Neural-network predictions for materials that may not exist (not calculations):

ML-r2SCAN run on orthorhombic SnLa2O2S3 in Pnma, No. 62 finished: ε_inf = 5.78
ML-HSEsol run on triclinic ordered Al0.9Ga0.1Sb0.6As0.4 in P1, No. 1 finished: ε_inf = 9.7
ML-PBE0 run on monoclinic ordered K0.5Li0.5PO3 in C2/c, No. 15 finished: ε_inf = 2.19
ML-r2SCAN run on Gd3DyV4O16 in P21 finished: r2SCAN-calculated ε_inf = 4.21